Machine-learning estimates for possibly hypothetical materials

Within ML-r2SCAN+rVV10, amorphous silicon-oxygen-hydrogen (61 at.% Si, 5 at.% O and 34 at.% H, 1.896 g/cm3) (remark: a learned potential made the glass) is found to have a Young's modulus of elasticity of 55 GPa.